Values estimated by a neural network for materials that may not exist (not simulated directly):

trigonal Ca₃Sc₃Ni₂As₄ [P-3m1, #164] by ML-r²SCAN => interband imaginary permittivity ε″ at 1.25 eV 11
monoclinic Hf₈RhAg₂ [C2/m, #12] by ML-r²SCAN => worst-axis ρ0λ 34 ×10⁻¹⁶ Ω m²
tetragonal Cs₂MnSnS₄ [I-4, #82] by ML-r2SCAN+rVV10 shifted to the HSE06 gap => absorption threshold for vertical transitions at α = 10 μm⁻¹ 3.4 eV
trigonal Cs₁₀Ba₃Sr₂Sn₆Rh₃ [P-3m1, #164] by ML-r²SCAN => abs. cross section per particle volume (small sphere in water, 400–700 nm) 20 μm²/μm³